Surrogate-model predictions

m-HfO2, Cu on Hf's site next to a vacancy of O
functional: surrogate HSE06
binding energy (positive if they attract) (Cu_Hf(-2) + v_O(+2) → Cu_Hf–v_O(0)): 2.25 eV